Machine-learning estimates, not calculations

ML-estimated r²SCAN+rVV10 predicts that Im-3m W(110) on Pnma CaSc2O4(100) (remark: this method failed a lab check: work of separation) has a work of interfacial separation of 0.93 J/m^2.

ML-estimated r²SCAN+rVV10 gives trigonal SiTe2(0001) on a tetragonal TaP(001) substrate a work of interfacial separation of 3.47 J/m^2.

ML-estimated r²SCAN+rVV10 gives cubic RuAl(100) on a rhombohedral NdAlO3(01-12) substrate (remark: this method failed a lab check: work of separation) a work of interfacial separation of 1.88 J/m^2.

ML-estimated r²SCAN+rVV10 predicts that cubic Pt(111) on a HfO2(011) (Pbca) substrate (remark: this method failed a lab check: work of separation) has a work of interfacial separation of 1.58 J/m^2.

ML-estimated r²SCAN+rVV10 gives tetragonal ZrSiSe(001) on a tetragonal BaMoO4(001) substrate (remark: this method failed a lab check: work of separation) a work of interfacial separation of 0.31 J/m^2.

ML-estimated r²SCAN+rVV10 predicts that cubic YbHg(110) on a cubic NiMnSb(110) substrate has a work of interfacial separation of 1.98 J/m^2.

ML-estimated r²SCAN+rVV10 predicts that P63/mmc Zn(10-10) on R-3 In6WO12(0001) (remark: this method failed a lab check: work of separation) has a work of interfacial separation of 0.75 J/m^2.

ML-estimated r²SCAN+rVV10 gives Rh(111) on YB6(111) (calcium hexaboride structure) (remark: this method has passed no lab check, and failed one on pairs that react) a work of separation (WoS) of 3.69 J/m^2.

ML-estimated r²SCAN+rVV10 gives trigonal SrMg2Bi2(0001) on an InSe(0001) (P-6m2) substrate a work of interfacial separation of 0.34 J/m^2.

ML-estimated r²SCAN+rVV10 predicts that P-6m2 NbN(10-10) on Im-3m Mo(110) has a work of interfacial separation of 3.81 J/m^2.

ML-estimated r²SCAN+rVV10 predicts that hexagonal CuS(0001) on a rhombohedral RbSmO2(0001) substrate (remark: this method failed a lab check: work of separation) has a work of interfacial separation of 0.82 J/m^2.

ML-estimated r²SCAN+rVV10 gives monoclinic Nb6C5(11-1) on a hexagonal AuSn(10-10) substrate a work of interfacial separation of 2.44 J/m^2.

ML-estimated r²SCAN+rVV10 gives Y(0001) on BaWO4(001) (remark: this method failed a lab check: a work of adhesion's change between two substrates) a work of separation (WoS) of 1.28 J/m^2.

ML-estimated r²SCAN+rVV10 gives cubic NiSi2(110) on a cubic YNiSb(110) substrate (remark: this method failed a lab check: work of separation) a work of interfacial separation of 2.18 J/m^2.

ML-estimated r²SCAN+rVV10 gives rhombohedral Y2C(10-14) on an orthorhombic SrRuO3(010) substrate a work of interfacial separation of 4.04 J/m^2.

ML-estimated r²SCAN+rVV10 predicts that P-3m1 SrMg2As2(0001) on R-3 SbI3(0001) has a work of interfacial separation of 0.46 J/m^2.

ML-estimated r²SCAN+rVV10 gives tetragonal Hf2Ge(211) on a trigonal PdTe2(0001) substrate a work of interfacial separation of 1.88 J/m^2.

ML-estimated r²SCAN+rVV10 gives tetragonal NbAs(001) on a hexagonal TiB2(10-12) substrate a work of interfacial separation of 4.19 J/m^2.

ML-estimated r²SCAN+rVV10 predicts that tetragonal NbIr(100) on an orthorhombic CoGe2(110) substrate has a work of interfacial separation of 4.24 J/m^2.

ML-estimated r²SCAN+rVV10 gives CoAl(110) on Sr2TiO4(001) (remark: this method failed a lab check: a work of adhesion's change between two substrates) a work of separation (WoS) of 0.94 J/m^2.

ML-estimated r²SCAN+rVV10 gives TaN(10-10) (P-62m) on a monoclinic Lu2WO6(100) substrate (remark: this method failed a lab check: work of separation) a work of interfacial separation of 2.59 J/m^2.

ML-estimated r²SCAN+rVV10 predicts that W(111) (Pm-3n) on a trigonal Pd3P2S8(0001) substrate (remark: this method failed a lab check: work of separation) has a work of interfacial separation of 2.88 J/m^2.

ML-estimated r²SCAN+rVV10 gives cubic YbHg(100) on a hexagonal Ti2GaC(0001) substrate a work of interfacial separation of 3.05 J/m^2.

ML-estimated r²SCAN+rVV10 predicts that Fm-3m Al(100) on Pm-3m YZn(111) has a work of interfacial separation of 2.4 J/m^2.